## C14H12BrCoN11 (P-1)
ML-r2SCAN+rVV10 results
shear elastic modulus: 6.8 GPa